These calculated values have been blurred a little, so none is exact.

Applied to vacancy-mediated N diffusion on the C sublattice in 4H-carborundum (P63mc, #186, +2 charge state, unpaired electrons: 1), approximate r2SCAN meta-GGA gives the top of the highest hop in which the guest moves as 4.36 eV.
Turning to vacancy-mediated S diffusion on the O sublattice in bixbyite yttrium sesquioxide (Ia-3, #206, neutral) (remark: At the highest saddle the closed shell isn't the lowest electronic state), the approximate r2SCAN meta-GGA top of the highest hop in which the guest moves amounts to 2.7 eV.
The approximate r2SCAN meta-GGA top of the highest hop in which the guest moves for vacancy-mediated B diffusion on the Ge sublattice in diamond-cubic germanium (Fd-3m, #227, -2 charge state, unpaired electrons: 1) (remark: The search reached its limit of time before it had tried every likely hop, so a lower path is likelier than usual; At the lowest form or the saddle a carrier is only weakly bound, and spreads over much of the supercell) is 1.7 eV.
The short answer is that the approximate r2SCAN meta-GGA top of the highest hop in which the guest moves for vacancy-mediated P diffusion on the Si sublattice in C54 titanium disilicide (Fddd, #70) is 0.40 eV.
For the top of the highest hop in which the guest moves of vacancy-mediated In diffusion on the Ti sublattice in hcp titanium (P63/mmc, #194), approximate r2SCAN meta-GGA yields about 0.19 eV.
The approximate r2SCAN meta-GGA data give the top of the highest hop in which the guest moves for vacancy-mediated Zn diffusion on the Rh sublattice in fcc elemental rhodium (Fm-3m, #225) as about 0.47 eV.
Within approximate r2SCAN meta-GGA, the top of the highest hop in which the guest moves for vacancy-mediated Ni diffusion on the Zn sublattice in zinc-blende ZnTe (F-43m, #216, -2 charge state, unpaired electrons: 2) comes to 0.99 eV.
Modelling vacancy-mediated Ru diffusion on the W sublattice in bcc wolfram (Im-3m, #229) with approximate r2SCAN meta-GGA, one finds that the top of the highest hop in which the guest moves is 2.27 eV.
For vacancy-mediated O diffusion on the Ge sublattice in diamond-cubic germanium (Fd-3m, #227, neutral) (remark: At the lowest form or the saddle a carrier is only weakly bound, and spreads over much of the supercell), the top of the highest hop in which the guest moves expected from approximate r2SCAN meta-GGA is about 1.0 eV.
